Task: estimate the ML-r2SCAN+rVV10 result for LaBiZnO₄ (C2/c, #15).
Answer: hole mass 2.49 m_e

Task: estimate the ML-r²SCAN result for the ThInPt₂Pb (11-20) surface (P-6m2, #187).
Answer: surface energy 1.03 J/m2

Task: estimate the ML-r²SCAN result for the (10-10) surface of Ti3Zn3SiAs2 (P-62m).
Answer: surface energy 1.16 J/m2

Q: What does ML-r²SCAN give for the HfCo₂Ga₅ (2 2 1) surface (Cmmm, #65)?
A: The work function is 4.45 eV.

Task: estimate the ML-r²SCAN result for Ba2Au4InGe3 (C2).
Answer: bulk modulus 69 GPa

Q: What does ML-r2SCAN+rVV10 give for Ga₇Sb₃ metallic glass (remark: a learned potential made the glass)?
A: The Young's modulus is 57 GPa.

Task: estimate the ML-HSE06 result for BiCuTiO4 (P21).
Answer: predicted band gap 2.62 eV

Q: What does ML-r²SCAN give for NbV₂Mo₂ (R-3m, #166)?
A: The plasma frequency is 5.56 eV.

Task: estimate the ML-r2SCAN+rVV10 with HSE06 band edges result for iron (110) (Im-3m) on potassium telluride (111) (Fm-3m) (remark: this method failed a lab check).
Answer: electron barrier 0.30 eV

Task: estimate the ML-r2SCAN with HSE06 band edges result for Ni5Ga3 on AlP(001) (remark: this method failed a lab check).
Answer: electron barrier 0.73 eV

Q: What does ML-r2SCAN+rVV10 with HSE06 band edges give for R-3 ZnGeO3(0001) on P-3m1 MgI2(0001)?
A: The valence offset (film less substrate) is -0.43 eV.

Q: What does ML-r2SCAN+rVV10 give for tungsten (110) on top of hafnium monosilicide (210) (remark: this method failed a lab check)?
A: The work of separation is 4.26 J/m².

Task: estimate the ML-r2SCAN with HSE06 band edges result for a Pt₂Ga₃/AlGaSb₂ (001) Schottky junction (remark: this method failed a lab check).
Answer: electron barrier 0.50 eV

Task: estimate the ML-r²SCAN result for As and K on each other's sites in K3AsO3S (R3c) (charge: 0).
Answer: energy to exchange two nearby atoms 3.18 eV

Q: What does ML-r2SCAN with HSE06 band edges give for Co on Mg's site in CaMg2N2 (P-3m1) (in the growth that favours it most) (remark: further charges may be stable)?
A: The formation energy with Fermi level in mid gap is 1.02 eV.

Q: What does ML-r2SCAN+rVV10 give for SiAsH (P3m1, #156)?
A: The formation energy is -0.04 eV/atom.